Machine-learning estimates, not calculations

surrogate r2SCAN+rVV10 predicts that F-43m CuBr(100) on P4/nmm ThOTe(001) has a work of separation (WoS) of 0.54 J/m2.
surrogate r2SCAN+rVV10 gives Mn2Au(110) (I4/mmm) on Ag2BaGeS4(110) (I-42m) (remark: this method failed a lab check: work of separation) a work of separation (WoS) of 1.29 J/m2.
surrogate r2SCAN+rVV10 gives PrScO3(100) (Pnma) on BaTiO3(110) (P4mm) a work of separation (WoS) of 2.79 J/m2.
surrogate r2SCAN+rVV10 gives K2PtS2(011) (Immm) on C(100) (Fd-3m) a work of separation (WoS) of 0.76 J/m2.
surrogate r2SCAN+rVV10 gives WSi2(110) (I4/mmm) on FePt(001) (P4/mmm) a work of separation (WoS) of 4.64 J/m2.
surrogate r2SCAN+rVV10 gives Pnma NiGe(101) on P63/mmc Ru(0001) a work of separation (WoS) of 3.97 J/m2.
surrogate r2SCAN+rVV10 predicts that Rh(001) on Ta-ended TaN(10−12) (tungsten carbide structure) (remark: this method has passed no lab check, and failed one on pairs that react) has an interfacial cleavage energy of 5.67 J/m2.
surrogate r2SCAN+rVV10 predicts that CoGa(110) (Pm-3m) on CaNb2O4(100) (Pbcm) (remark: this method failed a lab check: work of separation) has a work of separation (WoS) of 1.74 J/m2.
surrogate r2SCAN+rVV10 gives Gd2BiO2(103) (I4/mmm) on V(100) (Im-3m) a work of separation (WoS) of 2.63 J/m2.
surrogate r2SCAN+rVV10 gives P-4m2 Si3Ge(112) [diamond structure (110)] on P-4m2 InGaP2(112) [zincblende (110)] a work of separation (WoS) of 2.42 J/m2.
surrogate r2SCAN+rVV10 gives Pm-3m AuZn(110) on Pnma LaYO3(001) (remark: this method failed a lab check: work of separation) a work of separation (WoS) of 1.33 J/m2.
surrogate r2SCAN+rVV10 gives Pt(100) (Fm-3m) on Nb6C5(11-1) (C2/m) a work of separation (WoS) of 4.71 J/m2.
surrogate r2SCAN+rVV10 predicts that Pm-3m TbHg(111) on R-3m PdCoO2(0001) has a work of separation (WoS) of 4.63 J/m2.
surrogate r2SCAN+rVV10 gives RuSe2(100) (Pa-3) on BaSnO3(100) (Pm-3m) a work of separation (WoS) of 0.79 J/m2.
surrogate r2SCAN+rVV10 predicts that TiSi(001) (Pnma) on CaMoO4(112) (I41/a) (remark: this method failed a lab check: work of separation) has a work of separation (WoS) of 1.26 J/m2.
surrogate r2SCAN+rVV10 gives NbN(10-10) (P-6m2) on Cu3Al(001) (Pmmn) a work of separation (WoS) of 1.9 J/m2.
surrogate r2SCAN+rVV10 gives Pnma Ni2Si(001) on Fd-3m HfW2(100) a work of separation (WoS) of 5.22 J/m2.
surrogate r2SCAN+rVV10 gives Th(100) (Fm-3m) on V(100) (Im-3m) a work of separation (WoS) of 2.67 J/m2.
surrogate r2SCAN+rVV10 predicts that CuAu(001) (P4/mmm) on ThGe(100) (Fm-3m) has a work of separation (WoS) of 2.66 J/m2.
surrogate r2SCAN+rVV10 gives MgSiAs2(001) (I-42d) on CdSe(110) (F-43m) a work of separation (WoS) of 0.88 J/m2.
surrogate r2SCAN+rVV10 predicts that CuAu(101) on VN(110) (rock salt structure) (remark: this method has passed no lab check, and failed one on pairs that react) has an interfacial cleavage energy of 2.25 J/m2.
surrogate r2SCAN+rVV10 gives RuAl(100) (Pm-3m) on Cu2ZnSiS4(010) (Pmn21) (remark: this method failed a lab check: work of separation) a work of separation (WoS) of 2.4 J/m2.
surrogate r2SCAN+rVV10 gives Fdd2 Y3Ge5(001) on Pm-3m RbGeI3(110) (remark: this method failed a lab check: work of separation) a work of separation (WoS) of 0.42 J/m2.
surrogate r2SCAN+rVV10 predicts that Na(100) (Im-3m) on Ti2GaC(0001) (P63/mmc) has a work of separation (WoS) of 1.27 J/m2.